# Predictions of a model fitted to DFT for possibly hypothetical materials (not first-principles results)

With ML-HSE, we obtain for a Ge vacancy (V_Ge) in Ge2SSe (space group No. 6) (remark: further charges may be stable) an acceptor ionization energy (0/-) of 0.0 eV. With ML-DD-RSH-CAM, we obtain for K on the Ba site (K_Ba) in Ba2Sc2(B2O5)(BO3)2 (space group No. 15) (remark: further charges may be stable) an acceptor ionization energy (0/-) of 1.9 eV. Calculations on Al on the Si site (Al_Si) in Cu2BeSiSe4 (space group No. 121) with ML-HSE (remark: further charges may be stable) yield an acceptor ionization energy (0/-) of 0.1 eV. With ML-r2SCAN+rVV10 with HSE06 band edges, we obtain for Mo on the Sb site (Mo_Sb) in chalcopyrite MgGeSb2 (remark: further charges may be stable) an acceptor ionization energy (0/-) of 0.4 eV. Calculations on C on the N site (C_N) in LiGaNbN3 (space group No. 4) with ML-r2SCAN with HSE06 band edges (remark: further charges may be stable) yield an acceptor ionization energy (0/-) of 1.2 eV. Calculations on N on the O site (N_O) in LaY7O12 (space group No. 15) with ML-HSE (remark: further charges may be stable) yield an acceptor ionization energy (0/-) of 2.3 eV. Calculations on a S antisite on the Al site (S_Al) in Ag2Al2SeS3 (space group No. 5) with ML-r2SCAN with HSE06 band edges (remark: further charges may be stable) yield an acceptor ionization energy (0/-) of 1.2 eV. With ML-r2SCAN with HSE06 band edges, we obtain for interstitial Br (Br_i) in MgBr2 (space group No. 60) (remark: further charges may be stable) an acceptor ionization energy (0/-) of 2.5 eV.